Within ML-r2SCAN+rVV10, RbAg2TaSe4 (I222) is found to have a B0 of 22.4 GPa.